{"formula": "Ga0.07Ge0.14Si0.08Se0.71 glass", "xc": "ML-r2SCAN+D3", "remark": "a learned potential made the glass", "estimated bandgap without tail states [eV]": 1.72}
{"formula": "amorphous As72Al20Y8 oxide", "xc": "ML-r2SCAN", "remark": "a learned potential made the glass", "estimated energy gap including band tails [eV]": 3.52}
{"formula": "amorphous Al59Si21Ta20 oxide", "xc": "ML-r2SCAN", "remark": "a learned potential made the glass", "estimated energy gap including band tails [eV]": 3.90}
{"formula": "amorphous Si20Sb6Se74", "xc": "ML-r2SCAN+D3", "remark": "a learned potential made the glass", "estimated bandgap without tail states [eV]": 1.86}
{"formula": "amorphous La48Sc35Si17 oxide", "xc": "ML-r2SCAN", "remark": "a learned potential made the glass", "estimated energy gap including band tails [eV]": 4.16}
{"formula": "amorphous Si76Ta24 oxynitride with 37% N", "xc": "ML-HSE06", "remark": "a learned potential made the glass", "estimated energy gap including band tails [eV]": 3.27}
{"formula": "Ge0.19Te0.12S0.69 glass", "xc": "ML-r2SCAN+D3", "remark": "a learned potential made the glass", "estimated bandgap without tail states [eV]": 1.91}
{"formula": "amorphous Ta48Al43Si9 oxide", "xc": "ML-r2SCAN", "remark": "a learned potential made the glass", "estimated energy gap including band tails [eV]": 3.77}